Ni4Ge3Si in No. 123; ML-r²SCAN; heat of formation: -0.22 eV per atom